At the ML-r²SCAN+rVV10 with HSE06 band edges level, C2/m As2Te3(201) on I41/amd CaCrO4(100) shows a VBO (As₂Te₃ relative to CaCrO₄) of 3.09 eV.

At the ML-r²SCAN+rVV10 with HSE06 band edges level, cubic RbAu(100)/trigonal SiO₂(10-10) shows a VBO (RbAu relative to SiO₂) of 4.42 eV.

According to ML-r²SCAN+rVV10 with HSE06 band edges, C2/c SrGeO3(100) on P63/mmc MoTe2(0001) has a VBO (SrGeO₃ relative to MoTe₂) of -1.98 eV.

At the ML-r²SCAN+rVV10 with HSE06 band edges level, cubic NaBr(100)/cubic SrTiO₃(100), fit 2 shows a VBO (NaBr relative to SrTiO₃) of 0.69 eV.

At the ML-r²SCAN+rVV10 with HSE06 band edges level, monoclinic Ta₂O₅(100)/TiO₂(100) (P4₂/mnm) shows a VBO (Ta₂O₅ relative to TiO₂) of -0.38 eV.

At the ML-r²SCAN+rVV10 with HSE06 band edges level, P-3m1 Ge2As2Te5(0001) on P21 HfZrO4(001) [ferroelectric hafnia (100)] shows a VBO (Ge₂As₂Te₅ relative to HfZrO₄) of 3.60 eV.

According to ML-r²SCAN+rVV10 with HSE06 band edges, tetragonal LaOCl(001)/monoclinic HfSe₃(101) has a VBO (LaOCl relative to HfSe₃) of -2.62 eV.

According to ML-r²SCAN+rVV10 with HSE06 band edges, I-42d AgGaTe2(103) on P42/nmc ZrO2(101) has a VBO (AgGaTe₂ relative to ZrO₂) of 3.51 eV.

At the ML-r²SCAN+rVV10 with HSE06 band edges level, rhombohedral SmSI(0001)/tetragonal Cu₂S(100) (remark: 4f levels left out) shows a VBO (SmSI relative to Cu₂S) of -1.47 eV.

At the ML-r²SCAN+rVV10 with HSE06 band edges level, cubic ZnS(110)/rhombohedral AlF₃(01-12) shows a VBO (ZnS relative to AlF₃) of 5.79 eV.

According to ML-r²SCAN+rVV10 with HSE06 band edges, fluorite-type HgF₂(100)/monoclinic ZnAs₂(100) has a VBO (HgF₂ relative to ZnAs₂) of -2.23 eV.

According to ML-r²SCAN+rVV10 with HSE06 band edges, monoclinic Bi₂Se₃O₁₀(110)/tetragonal BaTiO₃(110) has a VBO (Bi₂Se₃O₁₀ relative to BaTiO₃) of -0.58 eV.

According to ML-r²SCAN+rVV10 with HSE06 band edges, Pna21 ZnSiN2(010) on Fm-3m BaO(100) has a VBO (ZnSiN₂ relative to BaO) of 0.68 eV.

According to ML-r²SCAN+rVV10 with HSE06 band edges, cubic KBr(110)/orthorhombic Au₂O₃(010) has a VBO (KBr relative to Au₂O₃) of -1.00 eV.

According to ML-r²SCAN+rVV10 with HSE06 band edges, cubic CsF(100)/rhombohedral TlBiS₂(01-12) has a VBO (CsF relative to TlBiS₂) of -3.30 eV.

According to ML-r²SCAN+rVV10 with HSE06 band edges, cubic Ag₂O(110)/rhombohedral RbLaSe₂(10-11) has a VBO (Ag₂O relative to RbLaSe₂) of 0.31 eV.